{"compound": "amorphous H49Ge26N25 at 2.353 g/cm³", "method": "ML-r²SCAN", "remark": "a learned potential made the glass", "static relative permittivity": 8.6}
{"compound": "glassy Se-Sn-As (27 at.% Sn and 20 at.% As, balance Se)", "method": "ML-r²SCAN", "remark": "a learned potential made the glass", "static relative permittivity": 22.6}
{"compound": "amorphous Al25Sc13Se62", "method": "ML-r²SCAN", "remark": "a learned potential made the glass", "static relative permittivity": 12.0}
{"compound": "glassy IGTO (Sn:In:Ga = 47:31:22)", "method": "ML-r²SCAN", "remark": "a learned potential made the glass", "static relative permittivity": 14.6}
{"compound": "glassy C-Ge (32 at.% Ge, balance C, density 2.660 g/cm³)", "method": "ML-r²SCAN", "remark": "a learned potential made the glass", "static relative permittivity": 15.5}
{"compound": "glassy zinc gallium aluminum tin oxide (Ga/(Zn+Ga+Al+Sn) = 0.26, Al/(Zn+Ga+Al+Sn) = 0.09, Sn/(Zn+Ga+Al+Sn) = 0.07)", "method": "ML-r²SCAN", "remark": "a learned potential made the glass", "static relative permittivity": 12.2}
{"compound": "amorphous Al83Y13Zr4 oxide", "method": "ML-r²SCAN", "remark": "a learned potential made the glass", "static relative permittivity": 10.4}
{"compound": "glassy tantalum titanium lead oxide (Ti/(Ta+Ti+Pb) = 0.27, Pb/(Ta+Ti+Pb) = 0.2)", "method": "ML-r²SCAN", "remark": "a learned potential made the glass", "static relative permittivity": 22.7}
{"compound": "amorphous Al20Te5As5Se70", "method": "ML-r²SCAN", "remark": "a learned potential made the glass", "static relative permittivity": 10.6}
{"compound": "glassy strontium silicon aluminum oxide (Si/(Sr+Si+Al) = 0.26, Al/(Sr+Si+Al) = 0.23)", "method": "ML-r²SCAN", "remark": "a learned potential made the glass", "static relative permittivity": 10.0}
{"compound": "glassy Se-Sb-In (26 at.% Sb and 16 at.% In, balance Se)", "method": "ML-r²SCAN", "remark": "a learned potential made the glass", "static relative permittivity": 28.4}
{"compound": "glassy silicon lutetium oxide (Si0.86Lu0.14O1.93)", "method": "ML-r²SCAN", "remark": "a learned potential made the glass", "static relative permittivity": 4.95}
{"compound": "glassy TiAlSiON (23.3 at.% Ti, 11.7 at.% Al, 5.2 at.% Si, 29.9 at.% O and 29.9 at.% N)", "method": "ML-r²SCAN", "remark": "a learned potential made the glass", "static relative permittivity": 21.6}
{"compound": "amorphous Sb96Sn4 oxide", "method": "ML-r²SCAN", "remark": "a learned potential made the glass", "static relative permittivity": 15.3}
{"compound": "glassy zirconium yttrium oxide (Zr0.83Y0.17O1.915)", "method": "ML-r²SCAN", "remark": "a learned potential made the glass", "static relative permittivity": 23.2}
{"compound": "glassy hafnium aluminum boron oxide (Al/(Hf+Al+B) = 0.28, B/(Hf+Al+B) = 0.24)", "method": "ML-r²SCAN", "remark": "a learned potential made the glass", "static relative permittivity": 12.4}
{"compound": "glassy SiC1.083 (density 2.631 g/cm³)", "method": "ML-r²SCAN", "remark": "a learned potential made the glass", "static relative permittivity": 12.6}
{"compound": "glassy scandium zirconium barium oxide (Zr/(Sc+Zr+Ba) = 0.35, Ba/(Sc+Zr+Ba) = 0.21)", "method": "ML-r²SCAN", "remark": "a learned potential made the glass", "static relative permittivity": 19.0}
{"compound": "glassy Hf-Sn-Ge-O (cation ratio Hf:Sn:Ge = 53:38:9)", "method": "ML-r²SCAN", "remark": "a learned potential made the glass", "static relative permittivity": 16.0}
{"compound": "glassy AlBaCaON (29.8 at.% Al, 10.8 at.% Ba, 8.3 at.% Ca, 25.5 at.% O and 25.5 at.% N)", "method": "ML-r²SCAN", "remark": "a learned potential made the glass", "static relative permittivity": 12.7}
{"compound": "glassy zirconium lead hafnium oxide (Pb/(Zr+Pb+Hf) = 0.4, Hf/(Zr+Pb+Hf) = 0.18)", "method": "ML-r²SCAN", "remark": "a learned potential made the glass", "static relative permittivity": 22.4}
{"compound": "glassy titanium silicon yttrium oxide (Ti0.76Si0.13Y0.11O1.945)", "method": "ML-r²SCAN", "remark": "a learned potential made the glass", "static relative permittivity": 23.4}
{"compound": "glassy SiMgAlSrON (17.2 at.% Si, 12.7 at.% Mg, 8.6 at.% Al, 6.8 at.% Sr, 30.6 at.% O and 24.1 at.% N)", "method": "ML-r²SCAN", "remark": "a learned potential made the glass", "static relative permittivity": 9.9}
{"compound": "glassy zinc zirconium germanium tin oxide (Zr/(Zn+Zr+Ge+Sn) = 0.23, Ge/(Zn+Zr+Ge+Sn) = 0.18, Sn/(Zn+Zr+Ge+Sn) = 0.05)", "method": "ML-r²SCAN", "remark": "a learned potential made the glass", "static relative permittivity": 14.8}
{"compound": "glassy niobium silicon titanium oxide (Si/(Nb+Si+Ti) = 0.33, Ti/(Nb+Si+Ti) = 0.28)", "method": "ML-r²SCAN", "remark": "a learned potential made the glass", "static relative permittivity": 13.9}
{"compound": "amorphous In52Zn41Cr7 oxide", "method": "ML-r²SCAN", "remark": "a learned potential made the glass", "static relative permittivity": 15.3}
{"compound": "glassy barium zirconium tellurium aluminum oxide (Zr/(Ba+Zr+Te+Al) = 0.29, Te/(Ba+Zr+Te+Al) = 0.25, Al/(Ba+Zr+Te+Al) = 0.04)", "method": "ML-r²SCAN", "remark": "a learned potential made the glass", "static relative permittivity": 14.6}
{"compound": "glassy Te-B-Al (16 at.% B and 7 at.% Al, balance Te)", "method": "ML-r²SCAN", "remark": "a learned potential made the glass", "static relative permittivity": 21.9}
{"compound": "glassy hafnium titanium lanthanum oxide (Hf0.81Ti0.14La0.05O1.975)", "method": "ML-r²SCAN", "remark": "a learned potential made the glass", "static relative permittivity": 20.5}
{"compound": "amorphous Li18P9Te45S28", "method": "ML-r²SCAN", "remark": "a learned potential made the glass", "static relative permittivity": 22.1}
{"compound": "glassy tin indium gallium zinc oxide (In/(Sn+In+Ga+Zn) = 0.15, Ga/(Sn+In+Ga+Zn) = 0.09, Zn/(Sn+In+Ga+Zn) = 0.08)", "method": "ML-r²SCAN", "remark": "a learned potential made the glass", "static relative permittivity": 14.7}
{"compound": "glassy Se-W (44 at.% W, balance Se)", "method": "ML-r²SCAN", "remark": "a learned potential made the glass", "static relative permittivity": 14.7}